According to ML-r²SCAN, MgHg2CdSe4 in I-42m, no. 121 has a ρ_calc of 6.2 g/cm3.
According to ML-r²SCAN, Bi2TiTe5(130) surface in Cmc21, no. 36 has an estimated band gap energy at the crystal face of 0.5 eV.
According to ML-r²SCAN, Ca4N2S in Cmcm, no. 63 has an elastic stiffness constant C66 of 48 GPa.
At the ML-r²SCAN level, Ba7Mg4Zn8PAu in P2/m, no. 10 shows an ε″ (interband, 3 eV) of 8.